compound & method & remark & Young's modulus [GPa] \\
\hline
a-Te₇₇Ga₁₆Ge₇ & ML-r²SCAN+rVV10 & a learned potential made the glass & 22 \\